Machine-learning estimates, not calculations

Q: What does ML-estimated r2SCAN give for interstitially diffusing As, q = +1 in MgO (rock-salt)?
A: The migration barrier is 1.16 eV.

Q: What does ML-r2SCAN give for interstitial I diffusion in Al2O3 in C2/m (θ-phase, charge -1)?
A: The migration barrier is 1.03 eV.

Task: estimate the surrogate r2SCAN result for the +2 state of the Se_O–V_O complex in BeO (wurtzite).
Answer: migration energy 3.22 eV

Q: What does ML-estimated r2SCAN give for Sb in interstitial configuration, q = +1 in GaP in F-43m (zinc-blende)?
A: The migration barrier is 0.92 eV.

Task: estimate the estimated r2SCAN result for the 0 state of Nb substituting Cd and migrating via a Cd vacancy in CdTe in F-43m (zinc-blende).
Answer: migration barrier 1.46 eV

Task: estimate the estimated r2SCAN result for Ta on In moving with a neighbouring V_In, q = -1 in bixbyite In2O3.
Answer: rate-limiting migration barrier 3.13 eV

Task: estimate the ML-r2SCAN result for W migration by the interstitial mechanism in GeO2 in P3121 (α-quartz, charge +4).
Answer: migration barrier 1.53 eV

Q: What does surrogate r2SCAN give for Ni interstitial [0] in Ga2O3 (β-phase)?
A: The migration barrier is 0.37 eV.

Q: What does ML-estimated HSE06 give for As_Si + V_Si complex carrying total charge +2 in 4H-SiC?
A: The migration barrier is 5.95 eV.

Q: What does ML-estimated r2SCAN give for mobile interstitial Ru carrying total charge +2 in AlAs (zinc-blende)?
A: The long-range migration barrier is 1.51 eV.

Q: What does estimated r2SCAN give for interstitial nickel diffusion in SrTiO3 in I4/mcm (tetragonal, charge +3)?
A: The activation energy for migration is 1.95 eV.

Q: What does ML-HSE06 give for Co migration by the interstitial mechanism in GaAs in F-43m (zinc-blende, charge +3)?
A: The energy barrier for diffusion (excluding formation) is 1.2 eV.

Q: What does estimated r2SCAN give for Fe on Ge moving with a neighbouring V_Ge in the +3 charge state in Ge (diamond-cubic)?
A: The activation energy for migration is 1.06 eV.

Task: estimate the ML-predicted r2SCAN result for B_int(+1) in ZrO2 (tetragonal).
Answer: energy barrier for diffusion (excluding formation) 1.36 eV

Task: estimate the estimated r2SCAN result for Cr(i)(0) in CaF2 (fluorite-type).
Answer: energy barrier for diffusion (excluding formation) 1.15 eV

Q: What does ML-predicted HSE06 give for Nb on interstitial sites in charge state +2 in wurtzite GaN?
A: The migration barrier is 1.67 eV.

Task: estimate the ML-predicted r2SCAN result for the Cr interstitial in charge state +3 in WSe2 in P63/mmc (bulk 2H).
Answer: migration barrier 1.34 eV

Task: estimate the ML-HSE06 result for Pt in interstitial configuration, q = 0 in ZrSiO4 in I41/amd (zircon-type).
Answer: long-range migration barrier 0.62 eV

Q: What does ML-predicted r2SCAN give for interstitially diffusing Zr in charge state +4 in α-quartz SiO2?
A: The migration barrier is 0.95 eV.

Q: What does estimated r2SCAN give for K_Si + V_Si complex in NiSi in Pnma (orthorhombic)?
A: The hopping barrier for long-range diffusion is 2.11 eV.

Task: estimate the surrogate HSE06 result for interstitial Sb in the +1 charge state in C in Fd-3m (diamond-cubic).
Answer: migration barrier 5.55 eV

Task: estimate the ML-predicted r2SCAN result for the -1 state of the H_Si-V_Si pair in silicon.
Answer: long-range migration barrier 1.87 eV

Q: What does ML-r2SCAN give for Ru in interstitial configuration, q = +3 in HfO2 (polar orthorhombic)?
A: The migration barrier is 3.24 eV.

Task: estimate the ML-estimated r2SCAN result for migration of interstitial Mo in AlN in P63mc (wurtzite, charge 0).
Answer: energy barrier for diffusion (excluding formation) 2.3 eV